Mn$_{3}$Rh$_{13}$ (Amm2) by ML-r2SCAN => imaginary part of the interband dielectric function at 0.5 eV 221
Na$_{2}$BeBr$_{4}$ (Pnma), absolute temperature 300 K by ML-r2SCAN+rVV10 => phonon frequency below which 90% of the heat is carried 73.6 1/cm
SrY3Ru4Rh4 (P-6m2) by ML-r2SCAN => spin polarization of the density of states at the Fermi level -11 %
Y$_{2}$RuZrAl$_{4}$ (Amm2) by ML-r2SCAN => imaginary part of the interband dielectric function at 0.75 eV 36.6
Ba$_{2}$NaGaO$_{4}$ (C2/m) by ML-r2SCAN + SOC => spin-splitting coefficient α for conduction electrons 0.0000 eV Å
SrIr$_{2}$Ge$_{2}$ (P2/m) by ML-r2SCAN => F$_{vib}$(100 K) 23.4 meV atom⁻¹
Rh$_{2}$Ge on Ge (110) by ML-r2SCAN with HSE06 band edges (remark: this method failed a lab check) => p-type SBH 0.03 eV
Co8Ni3Pt5 (P4/mmm) by ML-r2SCAN => cohesion energy 5.10 eV per atom
CrGa$_{2}$Mo$_{2}$ (Cmme) by ML-r2SCAN => width of the largest phonon bandgap 0 1/cm
Nb$_{3}$V$_{8}$In (Cm) by ML-r2SCAN => logarithmic volume derivative of the magnetic moment 9.09
Y$_{3}$InRhAu$_{2}$Al$_{2}$ (Amm2) by ML-r2SCAN => resistivity × MFP, worst axis 26.1 ×10⁻¹⁶ Ω m²
Cs$_{2}$PtC$_{2}$ (01-14) surface (P-3m1) by ML-r2SCAN => predicted band gap at the surface 0.62 eV